Estimates, from a fitted model

Columns: ML-estimated elastic constant C44 [GPa]; ML-estimated T_m [K]
Im-3m Mo₀.₉₆Re₀.₀₄ 114 2813
Hg₂ZrO₄ 16.6 1305
SnGeO4 105 1726
Ti₁.₀₇Cu₀.₉₃ 77 1252
BiAgRb₂Br₆ 7.7 782
MgClF 24.0 1158
Cu0.8Au0.2 71 1222
Fm-3m La₀.₉₉Tb₀.₀₁ 14.8 1180